Ca12Bi7Ge12AsO48 (R-3) by ML-hybrid DFT (HSE06) -> estimated bandgap energy 3.5 eV
CrInCuTe3 (P2_1/m) by ML-hybrid DFT (HSE06) -> estimated bandgap energy 0.0 eV
KNa4Mn2TlCl12 (P1) by ML-hybrid DFT (HSE06) -> estimated bandgap energy 2.1 eV
BeAg2SiTe4 (I-4) by ML-DD-RSH-CAM with spin-orbit coupling -> estimated bandgap energy 1.8 eV
SnTb5La2Te9 (R3) by ML-hybrid DFT (HSE06) (remark: 4f levels left out) -> estimated bandgap energy 0.0 eV
Bi2HgCoO5 (P6_3mc) by ML-GW (G0W0 from r²SCAN) -> estimated bandgap energy 1.4 eV
YTaOF6 (I222) by ML-hybrid DFT (HSE06) -> estimated bandgap energy 7.0 eV
SnBeCs2Te4 (I-42m) by ML-hybrid DFT (HSE06) -> estimated bandgap energy 1.4 eV
WBaO4 (P2_1/m) by ML-hybrid DFT (HSE06) -> estimated bandgap energy 4.7 eV
Ni16H12CoP2O4 (P32) by ML-hybrid DFT (HSE06) -> estimated bandgap energy 0.3 eV
Nb4OSe9I4 (C2/c) by ML-hybrid DFT (HSE06) -> estimated bandgap energy 1.6 eV
WHfBaO6 (Pnma) by ML-hybrid DFT (HSE06) -> estimated bandgap energy 4.7 eV
Ba2CuAg2PdSe4 (P-1) by ML-hybrid DFT (HSE06) -> estimated bandgap energy 0.1 eV
Ga2CaS4 (I-4) by ML-hybrid DFT (HSE06) -> estimated bandgap energy 4.1 eV
NiO2F (P-1) by ML-hybrid DFT (HSE06) -> estimated bandgap energy 1.0 eV
Pd2RbTe3 (R-3m) by ML-G0W0 with spin-orbit coupling -> estimated bandgap energy 0.8 eV
CdPbTeO6 (P321) by ML-hybrid DFT (HSE06) -> estimated bandgap energy 1.9 eV
Tl6SiNi2Te4Se9 (Fd-3m) by ML-DD-RSH-CAM with spin-orbit coupling -> estimated bandgap energy 0.6 eV
VRhTe4 (Cm) by ML-hybrid DFT (HSE06) -> estimated bandgap energy 0.0 eV
Rb4GeSe3 (P4/ncc) by ML-hybrid DFT (HSE06) -> estimated bandgap energy 2.3 eV
WVAg4O8 (F-43m) by ML-hybrid DFT (HSE06) -> estimated bandgap energy 0.0 eV
ReFe2Ac2SbN12 (P-31c) by ML-hybrid DFT (HSE06) -> estimated bandgap energy 1.3 eV
K2TeI6 (R-3) by ML-hybrid DFT (HSE06) -> estimated bandgap energy 2.5 eV
CuY7I12 (R-3) by ML-hybrid DFT (HSE06) -> estimated bandgap energy 0.3 eV
Bi2K3As3O12 (C2/c) by ML-hybrid DFT (HSE06) -> estimated bandgap energy 4.9 eV
Sn16TeS31 (R3m) by ML-DD-r²SCANH with spin-orbit coupling -> estimated bandgap energy 1.8 eV
Sr23NiGe4O32 (Cmmm) by ML-hybrid DFT (HSE06) -> estimated bandgap energy 3.4 eV
Ta4NiBaO12 (Cmmm) by ML-PBE0 -> estimated bandgap energy 4.6 eV
MnSb2Cl8 (C2/m) by ML-hybrid DFT (HSE06) -> estimated bandgap energy 3.7 eV
RaCN2 (I4/mcm) by ML-GW (G0W0 from r²SCAN) -> estimated bandgap energy 4.6 eV
GeZn(CH2)2F2 (Cmcm) by ML-hybrid DFT (HSE06) -> estimated bandgap energy 4.7 eV
V4Al2Se7 (Cmcm) by ML-hybrid DFT (HSE06) -> estimated bandgap energy 2.0 eV